Learned estimates of DFT results for known or invented materials.

Calculations on a-In₁₇Ti₅Te₇₅S₃ (at.%) with ML-r²SCAN+rVV10 (remark: a learned potential made the glass) yield a density of 5.64 g/cm³. Calculations on La₂₄O₆₀SiTi₁₁ (space group Pm, no. 6) with ML-DFT-r2SCAN yield a predicted band gap of 3.81 eV. Calculations on an Er substitutional on Au (ErAu) in Au₂Ba₂O₅ (space group Ima2, no. 46) with ML-DD-RSH-CAM (remark: further charges may be stable; 4f levels left out) yield a transition level above valence band (+1/0) of 1.08 eV. Calculations on the (0001) facet of ordered Hf₀.₅Zr₀.₅ (space group P6̄m2, no. 187) with ML-DFT-r2SCAN yield a surface energy of 1.87 J/m². With ML-r²SCAN+rVV10 with HSE06 band edges, we obtain for Th (100) [Fm3̄m] deposited on AgLaOS (001) [P4/nmm] (remark: this method failed a lab check) an electron barrier of 0.43 eV. Calculations on the interchange of one Fe atom and one Mg atom in FeMg (space group P2₁3, no. 198) (charge: 0) with ML-DFT-r2SCAN yield an energy to exchange two nearby atoms of 0.76 eV. With ML-DFT-r2SCAN, we obtain for the (201) surface of Hf3Ba (space group P42/n) a work function of 2.64 eV. Calculations on a β-Al₀.₅In₀.₅GaO₃/β-AlIn₀.₅Ga₀.₅O₃ heterostructure, (001) orientation, at the in-plane lattice constant of β-Al₀.₅Ga₁.₅O₃ with an ML model of a dielectric-dependent hybrid + SOC (remark: this method failed a lab check) yield a hole barrier from the first layer into the second of 0.20 eV. With ML-r²SCAN+rVV10 with HSE06 band edges, we obtain for Al (110) [Fm3̄m] deposited on Bi₁₂GeO₂₀ (110) [I23] (remark: this method failed a lab check) an electron barrier of 0.72 eV. With ML-DFT-r2SCAN, we obtain for MgAl2SnSb4 (space group I-4) (temperature: 300) a mean lattice thermal conductivity with one isotope of each element at 300 K by the Boltzmann equation in r2SCAN of 15.1 W/(m K). With ML-HSE06 + SOC, we obtain for In0.1875Ga0.8125As0.6875Sb0.3125/Cd0.875Mg0.125S0.6875Se0.3125 on In0.25Ga0.75P(001) (remark: this method failed a lab check) a hole barrier from the first layer into the second of 1.72 eV. With ML-r²SCAN+rVV10 with HSE06 band edges, we obtain for the 1L GaTe/VN (100) interface (remark: this method failed a lab check) an electron barrier of 0.41 eV. Calculations on a N substitutional on Se (NSe) in FeSe₂ (space group Pnnm, no. 58) with ML-DFT-HSE06 (remark: further charges may be stable) yield a transition level above valence band (0/-1) of 1.01 eV. Calculations on BeK₂S₂ (space group I4̄, no. 82) with ML-r²SCAN and HSE06 yield a static dielectric constant of 6.9. With ML-r²SCAN+rVV10, we obtain for bilayer LaGeI (remark: this method failed a lab check) a work of separation of 0.230 J/m². With ML-r²SCAN+rVV10, we obtain for a-Ti₇₃Ge₁₀Si₅Se₁₂ (at.%) (remark: a learned potential made the glass) a density of 4.91 g/cm³. With ML-r²SCAN+rVV10, we obtain for KMgF₃ (100) [Pm3̄m] on ScBO₃ (101̄4) [R3̄c] (remark: this method failed a lab check) a work of separation of 0.90 J/m². Calculations on O₅Sc₃ (space group P6̄m2, no. 187) (evaluated at temperature T = 300 K) with ML-r²SCAN+rVV10 yield an isotopically pure lattice thermal conductivity of 6.0 W/(m K). With ML-DFT-r2SCAN, we obtain for Ag₃CuSr₄ (space group Pmc2₁, no. 26) a formation energy of -0.20 eV per atom. Calculations on a neutral N vacancy (VN) in N₄OTi₅ (space group R3̄m, no. 166) (N-rich regime) with ML-DFT-r2SCAN yield a formation energy of 2.98 eV. Calculations on the (110) facet of CuF₆FeNi (space group P4₂nm, no. 102) (from the bulk band edges) with ML-r²SCAN+U yield an ionization energy of 5.98 eV. With ML-r²SCAN+rVV10 with HSE06 band edges, we obtain for Au(001) on ZnGa2O4(001) (spinel structure) an electron barrier of 1.55 eV. With an ML model of a calculation of effective masses (r²SCAN on HSE06's structure, without spin-orbit coupling), we obtain for NbO₄Rh (space group Pnna, no. 52) a mean hole mass of 3.5 mₑ. With ML-DFT-r2SCAN, we obtain for a-(La₂O₃)₀.₅(Al₂O₃)₀.₂₈₆(SiO₂)₀.₂₁₄ (remark: a learned potential made the glass) a formation energy of -3.44 eV/atom. Calculations on B₂CdMg₄S₈ (space group I4̄, no. 82) with ML-DFT-r2SCAN (remark: without LO-TO splitting) yield a highest zone-center phonon of 620 cm⁻¹. Calculations on Fe (110) on top of Sb₂O₃ (100) with ML-r²SCAN+rVV10 with HSE06 band edges yield an electron barrier of 1.08 eV. With ML-DFT-r2SCAN, we obtain for the (101̄) facet of Nb₃Ni (space group P2/m, no. 10) a work function of 4.00 eV. Calculations on the (11̄1) facet of ordered V₂Zn₁.₅Cd₁.₅O₈ (space group P1̄, no. 2) with ML-DFT-r2SCAN yield an ionization energy of 7.09 eV. Calculations on Y3CoSi3 (space group C2/m) with ML-DFT-HSE06 yield a predicted band gap of 0.00 eV. With ML-r²SCAN+rVV10 with HSE06 band edges, we obtain for W (110) on top of LiAlO₂ (100) an electron barrier of 2.28 eV. With ML-r²SCAN with HSE06 band edges, we obtain for a Se substitutional on F (SeF) in ReO3-type F₃Sc (remark: further charges may be stable) a transition level above valence band (+1/0) of 3.89 eV. With ML-DFT-r2SCAN, we obtain for Al₃BeC₃₆Ge₃₃Li (space group Cm, no. 8) an electronic permittivity by r2SCAN of 7.36.